{"formula": "Gd4Bi7Sb", "sg": "Cmme", "xc": "ML-r²SCAN", "plasma frequency [eV]": 3.95}
{"formula": "AuScGeS3", "sg": "Cmcm", "xc": "ML-r²SCAN", "electronic part of the relative permittivity at the r²SCAN level": 11.9}
{"formula": "a-Al2O3/Au3Hf interface", "xc": "ML-r²SCAN", "remark": "a learned potential made the glass", "unrelaxed W_sep [J m-2]": 1.45}
{"formula": "LuZnHgAuS4", "sg": "P2/m", "xc": "ML-HSEsol", "ΔHf [eV atom⁻¹]": -0.95}